Output of a DFT surrogate (not simulated directly)

According to ML-r2SCAN+rVV10, bilayer NiCl2O8 (remark: this method failed a lab check) has a work of separation of 0.19 J/m². At the ML-r2SCAN+rVV10 level, BL TeS (remark: this method failed a lab check) shows a work of separation of 0.33 J/m². At the ML-r2SCAN+rVV10 level, BL Nb2PtS6 (remark: this method failed a lab check) shows a work of separation of 0.35 J/m². At the ML-r2SCAN+rVV10 level, bilayer NiMn2Te2 (remark: this method failed a lab check) shows a work of separation of 0.38 J/m². At the ML-r2SCAN+rVV10 level, bilayer IrPSe3 (remark: this method failed a lab check) shows a work of separation of 0.32 J/m². According to ML-r2SCAN+rVV10, BL Mg2Ga2Se5 (remark: this method failed a lab check) has a work of separation of 0.25 J/m². At the ML-r2SCAN+rVV10 level, BL MnPS4 (remark: this method failed a lab check) shows a work of separation of 0.26 J/m². At the ML-r2SCAN+rVV10 level, BL BiAgP2Se6 (remark: this method failed a lab check) shows a work of separation of 0.26 J/m². According to ML-r2SCAN+rVV10, BL NbO2Cl (remark: this method failed a lab check) has a work of separation of 0.26 J/m². According to ML-r2SCAN+rVV10, BL ZrNI (remark: this method failed a lab check) has a work of separation of 0.26 J/m². According to ML-r2SCAN+rVV10, BL TaRhTe4 (remark: this method failed a lab check) has a work of separation of 0.36 J/m². At the ML-r2SCAN+rVV10 level, BL WGeP2Se6 (remark: this method failed a lab check) shows a work of separation of 0.30 J/m². According to ML-r2SCAN+rVV10, BL YTe2Se (remark: this method failed a lab check) has a work of separation of 0.39 J/m². At the ML-r2SCAN+rVV10 level, BL SiP (remark: this method failed a lab check) shows a work of separation of 0.25 J/m². According to ML-r2SCAN+rVV10, bilayer InAgCl4 (remark: this method failed a lab check) has a work of separation of 0.22 J/m². According to ML-r2SCAN+rVV10, bilayer Zr2PS2 (remark: this method failed a lab check) has a work of separation of 0.33 J/m².